Formula & Space group & Method & Static dielectric constant κ \\
\hline
GaAsSe & P2$_1$/c & ML-r2SCAN & 10 \\